amorphous Si0.72Zr0.28O1.825N0.117; ML-r²SCAN+rVV10 (remark: a learned potential made the glass); tensile modulus 79 GPa
LaPtSb2 (space group Cmcm, no. 63); ML-PBEsol + SOC; resistivity ρ at 300 K 43.5 uOhm cm
VNb2Al (space group Imma); ML-r²SCAN, quasi-harmonic to first order; r2SCAN-calculated average linear thermal expansivity at T = 300 K 7.3 ppm/K
AgFe2NaS2Se2 (space group Pc, no. 7), v_S, at the defect's most favorable μ limit; ML-r²SCAN+rVV10 with HSE06 band edges (remark: further charges may be stable); energy of defect formation with the Fermi level at the gap centre 1.90 eV
HfMn9Ti2(31-2) (space group C2/m, no. 12); ML-RPBE; ΔE_O (RPBE) -2.36 eV
amorphous Zr73Hf18Al9 oxynitride with 55% N; ML-r²SCAN with HSE06's shift (remark: a learned potential made the glass; this method failed a lab check); predicted optical band gap (Tauc) 2.99 eV
Mo3Nd2O12 (space group C2/c, no. 15); ML-r2SCAN (remark: without LO-TO splitting); highest Γ-point phonon frequency 948 cm-1
Mg3SeTe2(100) (space group Imm2, no. 44); ML-r²SCAN+rVV10; surface formation energy 0.50 J/m2
GaHf2Mo (space group Cmme, no. 67); ML-r2SCAN; G 67 GPa
YCo5 contact to 6H-SiC (000-1); ML-r²SCAN with HSE06 band edges (remark: this method failed a lab check); ΦBn 1.26 eV
crystalline Mo3NbN4 gate electrode on hafnium oxide; ML-r2SCAN (remark: a learned potential made the glass; this method failed a lab check); WF_eff 3.87 eV
amorphous 41.2La2O3–34.2Al2O3–24.6TiO2 (mol%); ML-r2SCAN (remark: a learned potential made the glass); formation energy -3.39 eV/atom
InN5Ni2Zr2 (space group P6_3, no. 173); ML-r2SCAN; E_f -0.70 eV/atom
amorphous 55SiO2–25Al2O3–20HfO2 (mol%); ML-r²SCAN with HSE06's shift (remark: a learned potential made the glass; this method failed a lab check); predicted optical band gap (Tauc) 6.19 eV
crystalline RuTi gate electrode on alumina; ML-r2SCAN (remark: a learned potential made the glass; this method failed a lab check); WF_eff 4.12 eV
platinum manganese (101) on top of ruthenium aluminide (111); ML-r²SCAN+rVV10 (remark: this method failed a lab check); W_sep 4.09 J/m2